NiCu4Sb2 (Pbam) by ML-r²SCAN → DOS at the Fermi level (SOC included) 0.372 per eV per atom
InAlTiO5 (P-3m1) by ML-r²SCAN → reflectance R (hν < Eg) 0.120